ML estimates for possibly hypothetical materials (not first-principles results).

* Ba8Al10O41B12 (P-1), Ge_B defect: ML-HSE06 (remark: further charges may be stable) (1+/0) charge transition level above the VBM 3.13 eV
* PrNaTe2 (Fd-3m), Mg_Pr defect: ML-r²SCAN+rVV10 with HSE06 band edges (remark: further charges may be stable; 4f levels left out) (1+/0) charge transition level above the VBM 0.17 eV
* CrGaSe3 (Pnma), Se_Cr defect: ML-HSE06 (remark: further charges may be stable) (1+/0) charge transition level above the VBM 0.64 eV
* HfCd2SiP4 (I-4), In_Cd defect: ML-HSE06 (remark: further charges may be stable) (1+/0) charge transition level above the VBM 1.99 eV
* CdCr5NaSe9 (C2/m), Tb_Na defect: ML-r²SCAN+rVV10 with HSE06 band edges (remark: further charges may be stable; 4f levels left out) (1+/0) charge transition level above the VBM 1.11 eV
* Ag2RaSiS4 (I222), Sr_Ag defect: ML-r²SCAN with HSE06 band edges (remark: further charges may be stable) (1+/0) charge transition level above the VBM 1.87 eV
* Ge3BF9 (P2_1/c), F_B defect: ML-DD-RSH-CAM (remark: further charges may be stable) (1+/0) charge transition level above the VBM 2.58 eV
* Al5Y3O12 (Ia-3d), Zr_Y defect: ML-r²SCAN with HSE06 band edges (remark: further charges may be stable) (1+/0) charge transition level above the VBM 4.94 eV